* non-crystalline In₀.₅₂Sn₀.₃₃Sr₀.₁₅O₁.₅₉: ML-r2SCAN+rVV10 (remark: a learned potential made the glass) density 6.39 g/cm3
* non-crystalline Te₀.₆S₀.₂₉Ga₀.₁₁: ML-r2SCAN+rVV10 (remark: a learned potential made the glass) density 4.91 g/cm3
* non-crystalline Ta₀.₈₆Hf₀.₁₁Al₀.₀₃O₂.₄₂: ML-r2SCAN+rVV10 (remark: a learned potential made the glass) density 7.60 g/cm3
* a-Zr₀.₄₃Ni₀.₃₈P₀.₁₉: ML-r2SCAN (remark: a learned potential made the glass) density 7.01 g/cm3
* non-crystalline Te₀.₇₇Ge₀.₁₆Si₀.₀₇: ML-r2SCAN+rVV10 (remark: a learned potential made the glass) density 5.24 g/cm3
* non-crystalline silicon boron oxynitride (B/(Si+B) = 0.26, N/(N+O) = 0.5): ML-r2SCAN+rVV10 (remark: a learned potential made the glass) density 2.51 g/cm3
* non-crystalline Si₀.₆₁Ge₀.₁₇Al₀.₁₂Bi₀.₁O₁.₈₉: ML-r2SCAN+rVV10 (remark: a learned potential made the glass) density 3.11 g/cm3
* amorphous B43Si39P18 oxide: ML-r2SCAN+rVV10 (remark: a learned potential made the glass) density 2.15 g/cm3
* amorphous Ge48As14Te38: ML-r2SCAN+rVV10 (remark: a learned potential made the glass) density 5.39 g/cm3
* a-Fe₀.₆₈B₀.₂₆Mo₀.₀₆: ML-r2SCAN (remark: a learned potential made the glass) density 7.46 g/cm3
* a-W₀.₈₁P₀.₁Sc₀.₀₉: ML-r2SCAN (remark: a learned potential made the glass) density 15.62 g/cm3
* amorphous Hf30Sb27Nb20Se23: ML-r2SCAN+rVV10 (remark: a learned potential made the glass) density 8.97 g/cm3